Machine-learning estimates, not calculations

estimated r²SCAN+rVV10 gives Hf(0001)/VC(001) (remark: this method has passed no lab check, and failed one on pairs that react) a reversible work per unit area to separate the interface into two free surfaces of 4.25 J/m2.

estimated r²SCAN+rVV10 predicts that monoclinic As2Se3(010) with a cubic CdS(100) overlayer has a work per unit area to separate the interface into two free surfaces of 0.38 J/m2.

estimated r²SCAN+rVV10 gives α-Pt2Si(101) with a C15 YNi2(100) overlayer a work per unit area to separate the interface into two free surfaces of 3.21 J/m2.

estimated r²SCAN+rVV10 gives Fm-3m Th(111) on I4/mmm Ba2ZrS4(001) (remark: this method failed a lab check: work of separation) a work per unit area to separate the interface into two free surfaces of 1.02 J/m2.

estimated r²SCAN+rVV10 predicts that hexagonal CuAlO2(11-20) with a tetragonal TaO2(100) overlayer (remark: this method failed a lab check: work of separation) has a work per unit area to separate the interface into two free surfaces of 1.49 J/m2.

estimated r²SCAN+rVV10 gives TaN(11-20) (P-62m) with an A15 Cr3Si(100) overlayer a work per unit area to separate the interface into two free surfaces of 3.1 J/m2.

estimated r²SCAN+rVV10 predicts that cubic YPt3(100) with an AlB2-type YSi2(11-20) overlayer has a work per unit area to separate the interface into two free surfaces of 3.91 J/m2.

estimated r²SCAN+rVV10 predicts that Cmcm ScGe(001) on I41/a CaZnF4(101) (remark: this method failed a lab check: work of separation) has a work per unit area to separate the interface into two free surfaces of 1.62 J/m2.

estimated r²SCAN+rVV10 gives cubic Cu3Au(110) with an antifluorite Ir2P(100) overlayer a work per unit area to separate the interface into two free surfaces of 3.7 J/m2.

estimated r²SCAN+rVV10 predicts that Pt3Sn(111) on Zr-ended Zr2SnC(0001) (211 MAX structure) (remark: this method has passed no lab check, and failed one on pairs that react) has a reversible work per unit area to separate the interface into two free surfaces of 4.61 J/m2.

estimated r²SCAN+rVV10 gives P6/mmm YbSi2(10-11) on R-3m SrCN2(01-12) (remark: this method failed a lab check: work of separation) a work per unit area to separate the interface into two free surfaces of 1 J/m2.

estimated r²SCAN+rVV10 gives tetragonal Mo3B2(201) with a β′-NbRu(101) overlayer a work per unit area to separate the interface into two free surfaces of 5.05 J/m2.

estimated r²SCAN+rVV10 predicts that Ca(001)/C54-structured TiSi2(010) (remark: this method has passed no lab check, and failed one on pairs that react) has a reversible work per unit area to separate the interface into two free surfaces of 2.03 J/m2.

estimated r²SCAN+rVV10 predicts that Imm2 Cu2GeTe3(010) on P42/ncm AuBr(001) (remark: this method failed a lab check: work of separation) has a work per unit area to separate the interface into two free surfaces of 0.2 J/m2.

estimated r²SCAN+rVV10 gives fcc Rh(100) with a hexagonal Ru(10-11) overlayer a work per unit area to separate the interface into two free surfaces of 5.43 J/m2.

estimated r²SCAN+rVV10 gives F-43m BAs(111)B on P63/mmc MoTe2(0001) a work per unit area to separate the interface into two free surfaces of 0.44 J/m2.

estimated r²SCAN+rVV10 predicts that fcc Rh(100) with an orthorhombic Y3Ge5(001) overlayer has a work per unit area to separate the interface into two free surfaces of 4.21 J/m2.

estimated r²SCAN+rVV10 gives I-42m Ag2ZnSnS4(001) on Fm-3m AgCl(100) a work per unit area to separate the interface into two free surfaces of 0.7 J/m2.

estimated r²SCAN+rVV10 gives bcc Nb(110) with a hexagonal NiAs(10-10) overlayer a work per unit area to separate the interface into two free surfaces of 3.22 J/m2.

estimated r²SCAN+rVV10 predicts that spinel Co3O4(100) with a tetragonal LaCuOS(001) overlayer has a work per unit area to separate the interface into two free surfaces of 2.27 J/m2.

estimated r²SCAN+rVV10 predicts that Pnma LaAsTe(001) on P21/c NdS2(100) has a work per unit area to separate the interface into two free surfaces of 1.11 J/m2.

estimated r²SCAN+rVV10 predicts that tetragonal Fe2B(001) with a cubic YbHg(100) overlayer has a work per unit area to separate the interface into two free surfaces of 3.51 J/m2.

estimated r²SCAN+rVV10 predicts that I4/mcm Ta2B(101) on P-6m2 NbN(10-11) has a work per unit area to separate the interface into two free surfaces of 5.24 J/m2.

estimated r²SCAN+rVV10 gives cubic ZrRu(110) with an orthorhombic LaRh(010) overlayer a work per unit area to separate the interface into two free surfaces of 2.37 J/m2.